CaS (100) on top of InS (100) by ML-r²SCAN+rVV10 with HSE06 band edges → valence band offset (CaS relative to InS) 1.3 eV
Bi2Al4O9 (100) on top of Si (100) by ML-r²SCAN+rVV10 with HSE06 band edges → valence band offset (Bi2Al4O9 relative to Si) -2.1 eV
SnS (100) on top of Ga2AsP (112) [zincblende (110)] by ML-r²SCAN+rVV10 with HSE06 band edges → valence band offset (SnS relative to Ga2AsP) 0.0 eV
Fd-3m ZnGa2O4(110) on Pnma Sb2Se3(100) by ML-r²SCAN+rVV10 with HSE06 band edges → valence band offset (ZnGa2O4 relative to Sb2Se3) -2.4 eV
monoclinic HfO2 (10-1) on top of ZnSiAs2 (100) by ML-r²SCAN+rVV10 with HSE06 band edges → valence band offset (HfO2 relative to ZnSiAs2) -3.3 eV
CaZn2As2 (10-11) on top of SiSe2 (110) by ML-r²SCAN+rVV10 with HSE06 band edges → valence band offset (CaZn2As2 relative to SiSe2) 2.6 eV
SrHfO3 (001) on top of AgGaS2 (101) by ML-r²SCAN+rVV10 with HSE06 band edges → valence band offset (SrHfO3 relative to AgGaS2) -2.1 eV
rhombohedral MoS2 (0001) on top of CuGaS2 (101) by ML-r²SCAN+rVV10 with HSE06 band edges → valence band offset (MoS2 relative to CuGaS2) 0.0 eV
Sr3P4 (100) on top of CaO (100) by ML-r²SCAN+rVV10 with HSE06 band edges → valence band offset (Sr3P4 relative to CaO) 1.9 eV
Sr3Sn2O7 (100) on top of hexagonal MoTe2 (0001) by ML-r²SCAN+rVV10 with HSE06 band edges → valence band offset (Sr3Sn2O7 relative to MoTe2) -0.7 eV
SrCN2 (01-12) on top of trigonal SiO2 (10-10) by ML-r²SCAN+rVV10 with HSE06 band edges → valence band offset (SrCN2 relative to SiO2) 2.7 eV
RbF (100) on top of La4Ti3O12 (10-14) by ML-r²SCAN+rVV10 with HSE06 band edges → valence band offset (RbF relative to La4Ti3O12) -2.9 eV
Fm-3m BaO(100) on Fd-3m MgSc2S4(100) by ML-r²SCAN+rVV10 with HSE06 band edges → valence band offset (BaO relative to MgSc2S4) 0.9 eV
ZnAl2O4 (100) on top of SnF3 (100) by ML-r²SCAN+rVV10 with HSE06 band edges → valence band offset (ZnAl2O4 relative to SnF3) -0.6 eV
SiC2N4 (110) on top of Ba2SnO4 (001) by ML-r²SCAN+rVV10 with HSE06 band edges → valence band offset (SiC2N4 relative to Ba2SnO4) -1.7 eV
Ba2ZnAs2 (010) on top of tetragonal BaTiO3 (100) by ML-r²SCAN+rVV10 with HSE06 band edges → valence band offset (Ba2ZnAs2 relative to BaTiO3) 3.1 eV
Ba2ZrS4 (001) on top of HfO2 (001) [Pbca] by ML-r²SCAN+rVV10 with HSE06 band edges → valence band offset (Ba2ZrS4 relative to HfO2) 2.1 eV
GeF2 (100) on top of CaCd2As2 (0001) by ML-r²SCAN+rVV10 with HSE06 band edges → valence band offset (GeF2 relative to CaCd2As2) -2.8 eV
Sr2In2O5 (100) on top of CaPdF6 (01-12) by ML-r²SCAN+rVV10 with HSE06 band edges → valence band offset (Sr2In2O5 relative to CaPdF6) 3.5 eV
ε-GaSe (0001) on top of InSb (110) by ML-r²SCAN+rVV10 with HSE06 band edges → valence band offset (GaSe relative to InSb) -0.9 eV
Rb2ZnCl4 (001) on top of ZnSb2O6 (100) by ML-r²SCAN+rVV10 with HSE06 band edges → valence band offset (Rb2ZnCl4 relative to ZnSb2O6) 0.5 eV
SmSI (0001) on top of SrCu2O2 (101), coincidence cell 2 by ML-r²SCAN+rVV10 with HSE06 band edges (remark: 4f levels left out) → valence band offset (SmSI relative to SrCu2O2) -1.9 eV
Cmcm CaPtO3(010) on Pnma CuSbS2(001), fit 2 by ML-r²SCAN+rVV10 with HSE06 band edges → valence band offset (CaPtO3 relative to CuSbS2) -0.3 eV
Te2O5 (001) on top of ZnF2 (110) by ML-r²SCAN+rVV10 with HSE06 band edges → valence band offset (Te2O5 relative to ZnF2) 1.2 eV
ZnO2H2 (001) on top of RbBr (100) by ML-r²SCAN+rVV10 with HSE06 band edges → valence band offset (ZnO2H2 relative to RbBr) -0.3 eV
F-43m ZnSe(110) on P-3m1 MgBe2N2(10-11) by ML-r²SCAN+rVV10 with HSE06 band edges → valence band offset (ZnSe relative to MgBe2N2) -0.6 eV
trigonal GeO2 (10-11) on top of monoclinic BiVO4 (110) by ML-r²SCAN+rVV10 with HSE06 band edges → valence band offset (GeO2 relative to BiVO4) -1.9 eV
Bi2GeO5 (100) on top of K3OI (100) by ML-r²SCAN+rVV10 with HSE06 band edges → valence band offset (Bi2GeO5 relative to K3OI) -1.3 eV
Pnma PbBi2S4(001) on Pnma K2SO4(001) by ML-r²SCAN+rVV10 with HSE06 band edges → valence band offset (PbBi2S4 relative to K2SO4) 1.8 eV
Fm-3m CaF2(111) on Fm-3m MgSe(100) by ML-r²SCAN+rVV10 with HSE06 band edges → valence band offset (CaF2 relative to MgSe) -5.2 eV
NaBr (100) on top of PrAlO3 (10-14) by ML-r²SCAN+rVV10 with HSE06 band edges (remark: 4f levels left out) → valence band offset (NaBr relative to PrAlO3) 0.3 eV
K2O (111) on top of CaB2O4 (001) by ML-r²SCAN+rVV10 with HSE06 band edges → valence band offset (K2O relative to CaB2O4) 4.1 eV